Estimated by a model fitted to DFT

Compound  Symmetry  System  Functional  Remark  Result
rhombohedral LiTaO3  -  N on the O site paired with a O vacancy [-1]  surrogate r2SCAN  -  long-range migration barrier 3.24 eV
zinc-blende GaAs  -  Be-on-Ga substitution next to the Na_Ga substitutional defect  surrogate HSE06  -  charge-conserving binding energy for Be_Ga(-1) + Na_Ga(0) + h⁺ → Be_Ga–Na_Ga(0) 0.4 eV
bixbyite In2O3  Ia-3  Ag_In-Na_i pair  ML-estimated HSE06  -  binding energy (positive if they attract) (between neutral defects) 2.16 eV
HfZrO4  Pc  nearest-neighbor pair of Se on the O site and a N atom occupying an O site, an ordered alloy  ML-estimated HSE06  shallow levels aren't counted  distance of the +1/-1 level below the conduction band 3.02 eV
hafnon (HfSiO4)  -  Ag on Hf's site next to interstitial Be  estimated HSE06  shallow levels aren't counted  transition level above valence band (-1/-3) 6.25 eV
beta-silicon nitride  -  complex formed by Al replacing Si and an interstitial vanadium atom  surrogate HSE06  -  binding energy for Fermi level at the conduction band minimum (> 0 is attractive) -0.55 eV
monoclinic ZrO2  P21/c  C in place of one O atom paired with a Cu_Zr substitution  estimated HSE06  -  pair binding energy (C_O(-2) + Cu_Zr(-3) → C_O–Cu_Zr(-5)) -0.95 eV
α-quartz SiO2  -  complex of the O_i defect and F substituting for O at nearest-neighbour separation  ML-HSE06  -  binding energy (positive if they attract) (F_O(+1) + O_i(0) → F_O–O_i(+1)) 0.71 eV
Cu2O  -  interstitial Si atoms carrying total charge +4, cuprite  ML-r2SCAN  -  migration energy 1.05 eV
Y2O3  -  vacancy-mediated Cl_O (V_O partner) in charge state +1, bixbyite  estimated r2SCAN  -  migration barrier 2.83 eV
wurtzite GaN  P63mc  Nb_Ga-N_i pair  ML-estimated HSE06  shallow levels aren't counted  transition level for +3/+2 relative to the VBM 0.16 eV
w-AlN  -  La_Al-Mg_Al pair  ML-estimated HSE06  shallow levels aren't counted  thermodynamic 0/-1 level above the valence band 1.21 eV